Estimates, from a fitted model

# ML-estimated band gap [eV]; ML-estimated melting point [K]; ML-estimated high-frequency dielectric constant
Cu3TaS2.8Se1.2 = 2.60, 1400, 5.7
ZnTe0.25Se0.75 = 2.31, 1700, 6.3
Cs3Nb8.25Ta0.75Te4O32 = 3.37, 1400, 4.5
YV0.95Cr0.05O4 = 3.51, 2100, 4.0
lithium tetraiodoaluminate = 4.61, 590, 3.6
NaCdO2 = 2.79, 1300, 3.6
Sr3Al0.85V0.15Sb3 = 0.81, 1400, 9
CsIn(MoO3)2 = 1.43, 1500, 5.2
TaCu0.99Ag0.01S3 = 1.06, 1300, 10
Cs2MoO2.27Cl3.73 = 3.01, 690, 2.8
TlLi2Cl3 = 4.93, 660, 3.3
Mg0.8Zn0.2O = 6.04, 2500, 3.2
Al0.09B0.91N = 5.71, 1800, 3.9
Rb3Rh0.05Al0.95O3 = 2.96, 1100, 2.7
Hg0.1Mg0.9Cd7Te8 = 1.61, 1200, 7.0
Ca0.9Zr0.1Cd2P2 = 1.54, 1400, 10
CrI2.8O0.2 = 0.92, 800, 6.7
Cd2.85Be0.15As2 = 0.35, 1000, 15
Cr2.7Ge0.3O4 = 2.82, 2000, 5.4
KAsS2 = 2.23, 690, 4.6
TiClS = 1.42, 1200, 5.9
Pr2NiRuO6 = 0.55, 1900, 6.2
MnYb0.05In1.95HgS5 = 1.61, 1200, 7.1
Nb2Zn3S8 = 1.87, 1300, 6.7
Cs3Sb0.68Bi1.32Cl9 = 2.85, 910, 3.6
O3Br2 = 3.00, 380, 4.1
Li2ZrTeO5.8Se0.2 = 4.06, 1500, 3.9
Rb0.7Na0.3FeS2O8 = 2.52, 960, 2.9
PtCrTa0.25P0.75O6 = 2.00, 1600, 4.8
AlAs0.96N0.04 = 2.03, 1800, 8
Ba5Nb3.96Sb0.04O15 = 3.81, 1900, 4.5
CaAlZnAsP = 1.51, 1600, 9